formula; symmetry; theory; K_0 [GPa]
KNaY2Zr2Al2O11; P-421m, tetragonal; ML-r²SCAN; 132